Formula	Space group	System	Method	Remark	Result
Mn2Be3W2	P2_1/m	-	ML-PBEsol	-	formation energy per atom -0.07 eV atom⁻¹
amorphous Te-As-K-Se (30 at.% As, 19 at.% K and 12 at.% Se, balance Te)	-	-	ML-r²SCAN with HSE06's shift	a learned potential made the glass; this method failed a lab check	estimated Tauc-plot optical bandgap 1.03 eV
LaTe/Si(100) interface, with In segregation	-	-	ML-r2SCAN	-	interfacial energy per unit area (γ_int) 0.66 J m⁻²
Sr2RhSn8	P4/mmm	-	ML-r2SCAN	-	Drude plasma energy ħΩ_p 3.54 eV
Fe2GeS4	Pm	yttrium-on-iron substitution	ML-HSE06	further charges may be stable	(0/+) donor level above the valence band 1.03 eV
TiSn2O6	P6mm	-	ML-r2SCAN	-	G-modulus 87 GPa
Ba3Pd2Mg3	Cmcm	neutral vacant magnesium site, Mg-rich regime	ML-PBEsol	-	E_form 0.76 eV
Al0.75Ga0.25As0.9375P0.0625–In0.125Ga0.875As0.8125P0.1875 heterointerface, strained to In0.25Ga0.75As (110)	-	-	ML-HSE06 with spin–orbit coupling	this method failed a lab check	valence-band offset (Al0.75Ga0.25As0.9375P0.0625 minus In0.125Ga0.875As0.8125P0.1875) -0.37 eV
C18H22N8O2Se2	P-1	-	ML-r²SCAN+rVV10	-	effective mass of a hole (m*h) 7.4 mₑ
GaPO4	P21	O vacancy	an ML model of the study of a defect (r²SCAN, against HSE06's band edges)	further charges may be stable	defect formation energy at mid-gap under the most favorable growth conditions 1.14 eV
BaAuF4	I4/mcm	-	ML-r²SCAN and HSE06	-	low-frequency dielectric constant 6.9
CsPbBr3(110) [Pm-3m]/ZrH2(112) [I4/mmm], lattice match 3	-	-	ML-r²SCAN+rVV10	this method failed a lab check	work per unit area to separate the interface into two free surfaces 0.93 J m⁻²